Predictions of a model fitted to DFT for possibly hypothetical materials

ML-DFT-r2SCAN run on BaPd4In6 (space group #121) finished: plasma frequency = 3.0 eV
ML-DFT-r2SCAN run on Ba2Pd5B4 (space group Fmmm) finished: plasma frequency = 3.0 eV
ML-DFT-r2SCAN run on YTaMn2Al (space group P42/mcm) finished: plasma frequency = 2.6 eV
ML-DFT-r2SCAN run on Cu8Sb3Te12As (space group #11) finished: plasma frequency = 2.3 eV
ML-DFT-r2SCAN run on Hf5NiPb3 (space group #193) finished: plasma frequency = 3.0 eV
ML-DFT-r2SCAN run on Hf3GaCN (space group #164) finished: plasma frequency = 3.2 eV
ML-DFT-r2SCAN run on Zr3RuSi3 (space group #62) finished: plasma frequency = 2.1 eV
ML-DFT-r2SCAN run on Nb3AlB4 (space group #47) finished: plasma frequency = 4.2 eV
ML-DFT-r2SCAN run on Ba7Sc7Cu4Pd8 (space group #13) finished: plasma frequency = 1.8 eV
ML-DFT-r2SCAN run on BeNiGa4Se8 (space group F-43m) finished: plasma frequency = 0.9 eV
ML-DFT-r2SCAN run on Y2ScS3 (space group #164) finished: plasma frequency = 5.9 eV
ML-DFT-r2SCAN run on MnFeHfN3 (space group P-42m) finished: plasma frequency = 1.9 eV
ML-DFT-r2SCAN run on Mg5Pd6In (space group #71) finished: plasma frequency = 6.7 eV
ML-DFT-r2SCAN run on Fe2Ni13 (space group P-1) finished: plasma frequency = 5.7 eV
ML-r²SCAN, from the Fermi surface run on LaRh6GeSi3 (space group #187) finished: mean plasma frequency = 3.2 eV
ML-r²SCAN+rVV10 run on Cr3Te4 (space group #55) finished: plasma frequency = 2.1 eV